Machine-learning estimates for materials that may not exist:

Within ML-r2SCAN meta-GGA, a neutral O vacancy defect in rhombohedral Li2VNbO6 (R3, rhombohedral) (oxygen chemical potential at its upper limit) is found to have a ΔEf of 3.89 eV.
Within ML-r2SCAN meta-GGA, a neutral Ca vacancy defect in orthorhombic Ca3Ti2O7 (Fmm2, orthorhombic) (calcium chemical potential at its upper limit) is found to have a ΔEf of 8.91 eV.
A neutral Cr vacancy defect in orthorhombic CrMn2Sc4 (Immm, orthorhombic) (chromium chemical potential at its upper limit) was studied in ML-r2SCAN meta-GGA, where its ΔEf equals 0.97 eV.
Within ML-r²SCAN+rVV10, a neutral Pb vacancy defect in trigonal Sn3TePb12S16 (P-3m1, trigonal) (lead chemical potential at its upper limit) is found to have a ΔEf of 1.31 eV.